Crystal, Symmetry, Case, Functional, Surface energy σ [J m⁻²]
ZrNb2N3(001) surface, Immm, -, ML-DFT (r2SCAN), 1.45
Ti2MoAs, Ama2, (211) surface, ML-DFT (r2SCAN), 1.93
RbNa2P, Pmmn, (100) surface, ML-DFT (r2SCAN), 0.30
NaYHfSe4(001) surface, P21/m, -, ML-DFT (r2SCAN), 0.23